Machine-learning estimates for materials that may not exist

[ML-r2SCAN+rVV10] Cu(001)/NaF(001) (remark: this method failed a lab check): work of adhesion (at most twice the metal's surface energy) = 0.384 J/m²
[ML-r2SCAN+rVV10] RuAl(110) on Pd2Si(11−21) (Fe2P structure) (remark: this method failed a lab check): work of adhesion (at most twice the metal's surface energy) = 3.71 J/m²
[ML-r2SCAN+rVV10] Ag(001) on Nb2C(01−11) (anti-CdI2 structure) (remark: this method failed a lab check): work of adhesion (at most twice the metal's surface energy) = 2.44 J/m²
[ML-r2SCAN+rVV10] Os(0001) on BaF2(111) (fluorite structure) (remark: this method failed a lab check): work of adhesion (at most twice the metal's surface energy) = 0.58 J/m²
[ML-r2SCAN+rVV10] CuAu(101)/β-gallia-structured Ga₂O₃(010) (remark: this method failed a lab check): work of adhesion (at most twice the metal's surface energy) = 1.42 J/m²
[ML-r2SCAN+rVV10] Zn(0001)/BaO-terminated BaZrO₃(001) (remark: this method failed a lab check): work of adhesion (at most twice the metal's surface energy) = 0.76 J/m²
[ML-r2SCAN+rVV10] Ag(001)/BaO(110) (remark: this method failed a lab check): work of adhesion (at most twice the metal's surface energy) = 0.89 J/m²
[ML-r2SCAN+rVV10] Ni(001) on TaB(111) (CrB structure) (remark: this method failed a lab check): work of adhesion (at most twice the metal's surface energy) = 5.0 J/m²
[ML-r2SCAN+rVV10] Re(0001)/Nb-terminated NbB₂(0001) (remark: this method failed a lab check): work of adhesion (at most twice the metal's surface energy) = 5.8 J/m²
[ML-r2SCAN+rVV10] AgMg(110)/Hf-terminated SrHfO₃(010) (remark: this method failed a lab check): work of adhesion (at most twice the metal's surface energy) = 1.17 J/m²
[ML-r2SCAN+rVV10] TiN(001)/LaOBr(001) (remark: this method failed a lab check): work of adhesion (at most twice the metal's surface energy) = 0.361 J/m²
[ML-r2SCAN+rVV10] TiAl(101)/Mo₂C(101) (remark: this method failed a lab check): work of adhesion (at most twice the metal's surface energy) = 4.05 J/m²